We used a machine-learned model to estimate what the named method would give for every value below; these are not calculations or measurements. Some random noise has been added.

Property: dopant segregation energy (positive if the dopant prefers the semiconductor interior to every interface site); system: interstitial Fe at the Y/Ge(111) interface (remark: an idealized interface); ML-estimated r2SCAN value: -2.15 eV.
The total binding energy (fully separated minus clustered, neutral charge states throughout) obtained with ML-estimated HSE06 for the vacancy-dopant cluster AlSe3V in germanium is about 6.71 eV.
Next is the RuAl(110)/Al2O3(100) (β-gallia structure) interface with Cl at a dose of 9.2e14 cm^-2 (remark: not checked against measurements), where ML-estimated r2SCAN puts the relaxed work of separation (impurity left on the energetically preferred surface) at about 0.1 J/m².
We report the ML-estimated r2SCAN+rVV10 work of separation for Tl(0001) on Ga2O3(100) (β-gallia structure) with an amount of P equivalent to 0.86 ML trapped beneath the film (remark: this method failed a lab check: a work of adhesion's change between two substrates) as 0.6 J/m2.
The ML-estimated HSE06 result for the overall binding energy of the SiB2V complex in germanium (remark: all defects neutral) is 0.0 eV.
Going by ML-estimated HSE06, the binding energy (cost of moving the two defects far apart, all species neutral) for the B_W substitutional defect adjacent to the Ta-on-W substitution in monolayer WSe2 should be 1.24 eV.
We report the ML-estimated HSE06 pair binding strength (energy by which the neutral pair lies below its separate neutral constituents) for the Ta interstitial next to one Fe atom in place of a host Si atom in SiGe, ordered as zinc blende (the real alloy is random) as about 2.2 eV.
